Compound & Space group & System & Theory & Remark & Result \\
\hline
SrGeAsIrS4 & P-1 & - & ML-r2SCAN & without LO-TO splitting & top optical phonon 417 cm⁻¹ \\
Rh(111) on an Al$_{2}$O$_{3}$(01−12) (corundum type) substrate & - & - & ML-r2SCAN+rVV10 with HSE06 band edges & - & electron barrier 4.5 eV \\
V$_{12}$GaSi$_{3}$ & Pmmm & - & ML-HSE06 & - & predicted band gap 0.0 eV \\
ZrNi$_{3}$ contact to Ga$_{2}$AsSb(110) & - & - & ML-r2SCAN with HSE06 band edges & this method failed a lab check & electron barrier 0.0 eV \\
Ru & P6$_{3}$/mmc & tungsten dissolved at low concentration & ML-r2SCAN & - & heat of solution from its element -0.2 eV \\
La$_{3}$ZnGaSe$_{7}$ & R-3m & - & ML-r2SCAN+rVV10 & - & mean electron mass 0.4 electron masses \\
(100)-oriented half-Heusler ThNiSn surface & - & from the bulk band edges & ML-HSE06 & - & ionization potential 4.1 eV \\
Ge4Se3O & P-1 & - & ML-r2SCAN and r2SCAN+rVV10 & - & static permittivity 19 \\